Within ML-r²SCAN, a-As-Si-Se (26 at.% Si and 8 at.% Se, balance As) (remark: a learned potential made the glass) is found to have a static dielectric constant of 13.

Within ML-r²SCAN, a-Ga-Ge-O (cation ratio Ga:Ge = 76:24) (remark: a learned potential made the glass) is found to have a static dielectric constant of 11.

amorphous titanium silicon niobium oxide (Ti0.44Si0.42Nb0.14O2.07) was studied in ML-r²SCAN (remark: a learned potential made the glass), where its static dielectric constant equals 11.

Within ML-r²SCAN, a-Al32.9Hf6.7O55.6N4.8 (remark: a learned potential made the glass) is found to have a static dielectric constant of 11.

amorphous zinc indium germanium oxide (Zn0.54In0.33Ge0.13O1.295) was studied in ML-r²SCAN (remark: a learned potential made the glass), where its static dielectric constant equals 14.

Within ML-r²SCAN, amorphous tellurium aluminum oxide (Te0.69Al0.31O1.845) (remark: a learned potential made the glass) is found to have a static dielectric constant of 15.

Within ML-r²SCAN, amorphous silicon strontium aluminum oxide (Si0.65Sr0.22Al0.13O1.715) (remark: a learned potential made the glass) is found to have a static dielectric constant of 6.5.

Within ML-r²SCAN, amorphous aluminum magnesium phosphorus oxide (Al0.7Mg0.22P0.08O1.47) (remark: a learned potential made the glass) is found to have a static dielectric constant of 8.

a-Te-Si-Se (18 at.% Si and 12 at.% Se, balance Te) was studied in ML-r²SCAN (remark: a learned potential made the glass), where its static dielectric constant equals 18.

Within ML-r²SCAN, amorphous Ta54Bi23Ti12Pb11 oxide (remark: a learned potential made the glass) is found to have a static dielectric constant of 23.

Within ML-r²SCAN, amorphous As71Ca14Zn10B5 oxide (remark: a learned potential made the glass) is found to have a static dielectric constant of 9.

amorphous Ta40Ge33Bi27 oxide was studied in ML-r²SCAN (remark: a learned potential made the glass), where its static dielectric constant equals 16.

a-Si37.1Ca6O10.2N46.6 was studied in ML-r²SCAN (remark: a learned potential made the glass), where its static dielectric constant equals 9.

a-Hf36.9Ge1.5O30.8N30.8 was studied in ML-r²SCAN (remark: a learned potential made the glass), where its static dielectric constant equals 25.

Within ML-r²SCAN, amorphous tungsten germanium indium aluminum oxide (W0.53Ge0.2In0.18Al0.09O2.395) (remark: a learned potential made the glass) is found to have a static dielectric constant of 9.

Within ML-r²SCAN, amorphous tantalum zinc boron zirconium oxide (Ta0.69Zn0.21B0.06Zr0.04O2.105) (remark: a learned potential made the glass) is found to have a static dielectric constant of 18.